Machine-learning estimates, not calculations

Crystal & Space group & Case & Functional & Remark & Result \\
\hline
MgO & Fm-3m & Al on Mg's site next to C on Mg's site & estimated HSE06 & shallow levels aren't counted & ε(3−/−) − Ev 5.93 eV \\
alpha-quartz GeO2 & P3121 & Be on Ge's site next to Mg on Ge's site & ML-estimated HSE06 & shallow levels aren't counted & ε(−/0) − Ev 2.61 eV \\
cubic Y2O3 & Ia-3 & In on Y's site next to Si on Y's site & estimated HSE06 & shallow levels aren't counted & ε(−/+) − Ev 4.7 eV \\
4H-SiC & P63mc & Ge on C's site next to a vacancy of C & ML-HSE06 & - & pair binding energy (Ge_C (q = 0) + V_C (q = 0) -> (Ge_C-V_C) (q = 0), energy released on pairing) 1.24 eV \\
AlN (aluminum nitride) & - & niobium–boron defect pair (Nb_Al–B_Al) & ML-predicted HSE06 & shallow levels aren't counted & ε(0/+) − Ev 3.77 eV \\
monoclinic hafnium oxide & - & nitrogen–hafnium defect pair (N_i–Hf_O) & ML-HSE06 & - & pair binding energy (Hf_O (q = +1) + N_i (q = -3) -> (Hf_O-N_i) (q = -2), energy released on pairing) 2.33 eV \\
2H-tungsten disulfide & P63/mmc & hydrogen–lithium defect pair (H_i–Li_W) & estimated HSE06 & shallow levels aren't counted & ε(−/0) − Ev 0.3 eV \\
cassiterite (tin dioxide) & - & magnesium–iron defect pair (Mg_Sn–Fe_Sn) & ML-HSE06 & - & pair binding energy (Fe_Sn (q = +1) + Mg_Sn (q = 0) -> (Fe_Sn-Mg_Sn) (q = +1), energy released on pairing) 0.84 eV \\
beta-gallium oxide & C2/m & phosphorus–cadmium defect pair (P_O–Cd_Ga) & ML-predicted HSE06 & shallow levels aren't counted & ε(4+/6+) − Ev 1.09 eV \\
GaAs (gallium arsenide) & - & tantalum–sulfur defect pair (Ta_Ga–S_As) & ML-estimated HSE06 & - & pair binding energy (p-type limit, EF = Ev, energy released on pairing) -0.86 eV \\
C & Fd-3m & interstitial Fe next to interstitial N & ML-predicted HSE06 & - & pair binding energy (Fe_i (q = +1) + N_i (q = -1) -> (Fe_i-N_i) (q = 0), energy released on pairing) 3.67 eV \\
CdTe (cadmium telluride) & - & nickel–carbon defect pair (Ni_i–C_i) & ML-HSE06 & shallow levels aren't counted & ε(0/+) − Ev 0.53 eV \\